None of the values below was calculated or measured; each is a machine-learned estimate of what the named method would yield. Some random noise has been added.

Result for Sb at a site normally held by O in the first coordination shell of a single Fe interstitial in La2O3 (P-3m1), ML-HSE06 level, neutral complex binding energy: 4.1 eV.
In the case of S occupying one Mo site as a nearest neighbour of P on the Mo sublattice in monolayer MoTe2, the pairing energy (isolated neutral defects minus neutral pair, positive if bound) from ML-HSE06 is 1.0 eV.
For the pair binding strength (energy by which the neutral pair lies below its separate neutral constituents) for Be substituting for In paired with one O atom in an interstitial position at nearest-neighbour distance in In0.5Ga0.5As, with In and Ga in alternate (001) planes (the real alloy is mostly random), the ML-HSE06 value is about 0.8 eV.
Property: binding energy (neutral pair relative to its separate neutral parts, positive if bound); system: the O-on-P substitution with the Hf_i defect as its nearest neighbour in zinc-blende InP; ML-HSE06 value: 1.36 eV.
Q: What is the ML-HSE06 pair binding energy for the first-neighbour pair formed by a vacancy on the B sublattice and one Pt atom in an interstitial position in bulk hexagonal BN (remark: all defects neutral)? A: 7.56 eV.
Based on ML-HSE06, the defect-defect binding energy for the first-neighbour pair formed by a single Ta atom replacing Zr and an extra Fe atom between lattice sites in monoclinic ZrO2 (remark: all defects neutral) is estimated at 0.6 eV.
In the case of the C interstitial paired with C substituting for O at nearest-neighbour distance in TiO2 (I41/amd) (remark: all defects neutral), the binding energy from ML-HSE06 is about 3.64 eV.
With ML-HSE06, the pairwise binding energy for the 1NN complex of Na substituting for Al with an empty Al lattice site in AlAs (remark: all defects neutral) is 1.0 eV.
Here the neutral-pair binding energy (positive when the pair is more stable than its separate neutral parts) for a single Cl adatom directly beside the N_Se substitutional defect in monolayer WSe2 is given by ML-HSE06 as 1.7 eV.
This section concerns a vacancy left by a missing Zr atom and a single vanadium atom replacing Zr on neighbouring sites in ZrSiO4 (I41/amd), whose pair binding strength (energy by which the neutral pair lies below its separate neutral constituents) in ML-HSE06 is 4.53 eV.
If ML-HSE06 is used for the Au_i defect immediately neighbouring the S interstitial in C (Fd-3m), the resulting association energy (energy released on pairing, with all species neutral) is 2.1 eV.
The value we adopt for the ML-HSE06 pair binding energy of one Y atom in place of a host Ti atom next to Zr at an interstitial site in TiO2 (I41/amd) (remark: all defects neutral) is 3.7 eV.
Method: ML-HSE06; property: defect-defect binding energy; structure: SrTiO3 (I4/mcm) with a single C atom replacing Sr sitting right next to a single Bi atom replacing O (remark: all defects neutral); value: 5.8 eV.
